{"formula": "tetragonal MnRh6Cu", "sg": "P4/mmm", "xc": "ML-DFT-r2SCAN", "ρλ product along the best axis [×10⁻¹⁶ Ω m²]": 7.7}
{"formula": "rhombohedral Sr2LuP2", "sg": "R-3m", "xc": "ML-r²SCAN+rVV10", "ρλ product along the best axis [×10⁻¹⁶ Ω m²]": 40.6}
{"formula": "orthorhombic Nb4W3Rh", "sg": "Pmmm", "xc": "ML-DFT-r2SCAN", "ρλ product along the best axis [×10⁻¹⁶ Ω m²]": 9.4}
{"formula": "tetragonal Nb5Ni2Al", "sg": "I4/mcm", "xc": "ML-DFT-r2SCAN", "ρλ product along the best axis [×10⁻¹⁶ Ω m²]": 14.4}